HfCu3Ga2 (P6_3/mmc, hexagonal)
functional: ML-r2SCAN meta-GGA
plasma frequency: 4.5 eV

Ti6BiSb (Amm2, orthorhombic)
functional: ML-r2SCAN meta-GGA
energy of formation: -0.3 eV per atom

In4As3P (P-43m, cubic), H at an interstitial site (H_i)
functional: ML-DD-RSH-CAM
remark: further charges may be stable
transition level above valence band (+1/0): 0.7 eV

cubic KCl(100) grown on cubic CaS(100)
functional: ML-r2SCAN+rVV10
remark: this method failed a lab check
work of separation: 0.4 J/m²

CaSn(LuO3)2 (R-3, rhombohedral)
functional: ML-r2SCAN meta-GGA
hole mass: 2.3 m_e

Ho5Ga4Sb2 (I4/mcm, tetragonal)
functional: ML-r2SCAN meta-GGA
mean linear thermal expansion at 300 K: 13 ppm/K

amorphous Fe64Al24Pb12 oxide
functional: ML-r2SCAN with HSE06's shift
remark: a learned potential made the glass; this method failed a lab check
predicted Tauc gap: 3.8 eV

SrTcH9 (P6_3/mmc, hexagonal)
functional: ML-r2SCAN meta-GGA
mean electron mass: 1.2 electron masses

La2CoSi2 (C2/m)
functional: ML-r2SCAN meta-GGA
shear modulus: 37 GPa

NaCeWO4 (P4/nmm)
functional: ML-r2SCAN+U
mean electron mass: 1.5 electron masses

BeTe(110)–ErSi interface
functional: ML-r2SCAN meta-GGA
interface energy: -0.3 J/m²

a-SiO2 with a Hf3Mn metal gate
functional: ML-r2SCAN meta-GGA
remark: a learned potential made the glass
unrelaxed work of separation: 3.1 J/m²

Ba0.5Sr0.5HfO3/K0.5Na0.5Ta0.25Nb0.75O3 on KTaO3(001)
functional: an ML model of a dielectric-dependent hybrid + SOC
remark: this method failed a lab check
electron barrier from the first layer into the second: -2.5 eV

NaInSeS (P3m1, trigonal), In_Se–Se_In double antisite, charge: 0
functional: ML-r2SCAN+rVV10
energy to exchange two nearby atoms: 4.1 eV

YZnPSe (R-3m), Y and Zn on each other's sites, charge: 0
functional: ML-r2SCAN meta-GGA
energy to exchange two nearby atoms: 2.6 eV

film of Mg(0001) on LaInO3(010) (orthorhombic perovskite type)
functional: ML-r2SCAN+rVV10
remark: this method failed a lab check
work of separation: 2.7 J/m²

Sc2SnO4 (C2/c)
functional: ML-r2SCAN meta-GGA
static permittivity: 28

CsRb5BaSi8O20 (Pc, monoclinic)
functional: ML-r2SCAN meta-GGA
mean electron mass: 0.5 electron masses

Na3PS4 (I-43m, cubic), calculated at 300 K
functional: ML-r2SCAN meta-GGA
isotopically pure lattice thermal conductivity: 0.7 W/(m K)

SiO2 (P4122), O migration by the vacancy mechanism, charge: -2, path: the easiest
functional: ML-r2SCAN on a learned potential's paths
migration barrier: 1.0 eV

CuAl3O6 (Ia-3, cubic)
functional: ML-HSE06 hybrid DFT
remark: without LO-TO splitting
top optical phonon: 763 cm⁻¹

Fe4B6S13 (I-43m), (100) surface, from the bulk band edges
functional: ML-r2SCAN+U
ionization potential: 6.2 eV

melt-quenched amorphous Si–C–H (38 at.% Si, 54 at.% C and 8 at.% H, ρ = 2.068 g/cm³)
functional: ML-r2SCAN+rVV10
remark: a learned potential made the glass
Young's modulus: 151 GPa

SH2ClHgN5 (P2_1/c, monoclinic)
functional: ML-HSE06 hybrid DFT
predicted band gap: 3.9 eV